These notes report only estimates from a machine-learned model of what the named methods would give, not calculations or measurements. Some random noise has been added.

For the NiAl(110)-on-anti-CdI2-type Ta2C(01-11) interface carrying C at 0.79 monolayer coverage (remark: this method has passed no lab check, and failed one on pairs that react), ML-r2SCAN+rVV10 gives the relaxed separation work (lower of the values for leaving the impurity on the film or on the substrate) as 2.9 J/m².
Next is an overlayer of V(110) on NaF(001) (rock salt structure) with 0.80 ML of O at the buried interface (remark: this method failed a lab check: a work of adhesion's change between two substrates), where ML-r2SCAN+rVV10 puts the relaxed work of separation (cost per unit area of detaching the film, with the impurity on the more favourable face) at about 0.5 J/m2.
Based on ML-r2SCAN, the interface segregation energy (lowest-energy interface site minus semiconductor bulk site) for an interstitial W atom sitting between the amorphous Y0.6B0.4O1.5 film and the Si(001) surface (remark: an idealized interface; a learned potential made the glass) is estimated at 0.7 eV.
When Al(001) on C49-type HfSi2(111) with 2/3 ML of S between them (remark: this method has passed no lab check, and failed one on pairs that react) is treated with ML-r2SCAN+rVV10, the separation energy per unit area (after relaxation, impurity kept on the side that minimizes the energy) is about 1.25 J/m2.
The predicted defect-defect binding energy for the As_Ge substitutional defect and Ca substituting for Ge in adjacent positions in the SiGe (F-43m) lattice (remark: all defects neutral), using ML-HSE06, is 1.6 eV.
For HfN(001) (rock salt structure) covered first with 2.7 atoms/nm² of F and then with Sn(100) (remark: not checked against measurements), the relaxed work of separation (cost per unit area of detaching the film, with the impurity on the more favourable face) expected from ML-r2SCAN is 0.4 J/m2.
Turning to the Mo_Ca substitutional defect immediately neighbouring Cu at an interstitial site in CaF2 (Fm-3m), the ML-HSE06 pair dissociation energy (energy needed to split the neutral pair into isolated neutral defects) amounts to about 0.68 eV.
Within ML-HSE06, the binding energy (separated minus paired, all defects neutral) for the nearest-neighbour configuration of Ni at an interstitial site and Te occupying one O site in θ-Al2O3 comes to about 0.1 eV.
At the ML-HSE06 level, the defect binding energy (pair and separate parts all uncharged, positive means bound) for Ni on a host lattice site and W at a site normally held by Ge side by side in Ge (Fd-3m) is 0.48 eV.
For reference, the ML-r2SCAN segregation energy (negative when the best interface site is more stable than a site inside the semiconductor) for Be on the Si sublattice at the interface between TiGe2 and Si(111) (remark: an idealized interface) is -2.2 eV.
Q: What is the ML-HSE06 neutral binding energy (referenced to the two isolated neutral defects, positive if pairing is favoured) for F at an interstitial site directly beside the Al-on-Zn substitution in zinc-blende ZnS? A: about 4.1 eV.
The short answer is that the ML-r2SCAN+rVV10 interfacial work of separation (both surfaces relaxed, impurity retained by the one that binds it more strongly) for the Cu(111)/B-ended HfB2(0001) (aluminium diboride structure) interface after the addition of an amount of H equivalent to 0.38 ML (remark: this method has passed no lab check, and failed one on pairs that react) is 2.55 J/m2.
What does ML-HSE06 give for the binding energy (cost of moving the two defects far apart, all species neutral) of Be at a site normally held by Ge directly beside a single C atom replacing Ge in SiGe (F-43m)? 0.1 eV.
Note that the ML-HSE06 neutral complex binding energy for Y occupying one Ge site and Sc at an interstitial site in adjacent positions in the SiGe (F-43m) lattice is 2.7 eV.
With exchange and correlation described by ML-HSE06, the complex binding energy (sum of the two neutral formation energies minus that of the neutral pair) for a defect pair in silicon with a single Al atom replacing Si next to a single Br atom replacing Si is 2.6 eV.
Next is C on a host lattice site in the interfacial region of PtGe2/Si(110) (remark: an idealized interface), where ML-r2SCAN puts the interface segregation energy (lowest-energy interface site minus semiconductor bulk site) at about -0.9 eV.
